Estimates, from a fitted model

A: CoSe13 has an ML-estimated thermionic work function of 4.75 eV.